Surrogate-model predictions

polar orthorhombic HfO2, substitutional N on the O sublattice next to a vacancy on the O site / ML-HSE06 / stabilization energy of the pair in N_O(-1) + v_O(0) → N_O–v_O(-1) 0.12 eV
4H-SiC, Mg_Si-S_Si pair / surrogate HSE06 (remark: shallow levels aren't counted) / -1/-2 level, VBM-referenced 3.06 eV
β-Ga2O3, In_Ga-W_Ga pair / ML-estimated HSE06 / binding energy, neutral complex from neutral partners -0.01 eV
theta-Al2O3 (C2/m), complex of a single Ni interstitial and Ga at a site normally held by Al at nearest-neighbour separation / estimated HSE06 / energy gain upon Ga_Al(0) + Ni_i(+1) → Ga_Al–Ni_i(+1) 0.06 eV
HfZrO4 (Pc), As occupying one Zr site paired with substitutional As on the O site at nearest-neighbour distance, an ordered alloy / ML-predicted HSE06 / association energy for As_O(+7) + As_Zr(+1) → As_O–As_Zr(+8) -0.13 eV
α-quartz SiO2 (P3221), Sn on Si's site next to Y on Si's site / ML-HSE06 / charge-conserving binding energy for Sn_Si(0) + Y_Si(0) → Sn_Si–Y_Si(0) 0.27 eV
rhombohedral LaAlO3 (R-3c), Ta atom occupying a La site next to a Cr atom at an interstitial site / ML-predicted HSE06 (remark: shallow levels aren't counted) / energy of the +2/+1 transition above the valence band top 3.8 eV
monoclinic ZrO2, interstitially diffusing Fe [+4] / estimated HSE06 / activation energy for migration 2.71 eV
hexagonal La2O3, Cl_i-Co_i complex / ML-HSE06 (remark: shallow levels aren't counted) / transition level above valence band (+2/+1) 2.41 eV
hexagonal GaN, interstitial Be beside Ge substituting for Ga / ML-estimated HSE06 (remark: shallow levels aren't counted) / thermodynamic charge transition level (+3/+1) from the valence band 2.68 eV
bixbyite In2O3, Sc_In substitution paired with an extra, interstitial Li atom / ML-HSE06 / charge-neutral pair binding energy 0.1 eV
rutile SnO2, single Sn vacancy paired with Se on the O sublattice at nearest-neighbour distance / ML-estimated HSE06 / fixed-charge binding energy (q = 0) 4.11 eV